Estimates, from a fitted model

Columns: ML-estimated bulk modulus [GPa]; ML-estimated average atomic volume [Å³]
PrGa12 is 69, 18.8
Mn8C (I4/mmm) is 147, 11.4
GaBiTe3 (R3m) is 33.5, 32
Ce2Cl5.97Br0.03O19 is 22.7, 15.0
Al2Fe3Si3Se12 is 40.2, 23
CsTi3In3Ni3Mo3 is 98, 18.4
O10Se2Tl6Zn is 34.6, 18.4
HfHN (P2_1/c) is 174, 10.1
Ti2Te3PbO11 is 57, 14.1
Ca(OH)2·H2O is 34.5, 9.0
Na0.54Ca0.46Mg0.2Ti0.8Si2O6 is 118, 11.5
Cu1.8S0.2Te0.8 is 74, 18.3
SiCo3Zr2 is 181, 14.1
V3GaC is 175, 12.4
SmMn2 (Fd-3m) is 68, 18.7
Ca3W2(GeO4)3 is 123, 12.5
La2TeC2 is 66, 23
KBaF3 is 40.1, 20
MnCo1.01Fe0.99Ge is 191, 11.8
Te2Lu is 61, 28
CeMnO3 is 138, 12.1
Sr5Au3 is 31.8, 33
BaCu3Ti4O12 is 177, 10.6
Ba0.68La0.32Si2 is 45.8, 25
LaTeCl0.75Br0.25 is 54, 29
FeHS2 is 39.6, 17.1
AlS is 31.9, 21
K0.98Rb0.02H is 14.4, 23
Sn2CS is 49.9, 20
Ho2W2O7 is 178, 12.3
NbGe is 171, 16.6
RbMnVInF10 is 47.2, 14.8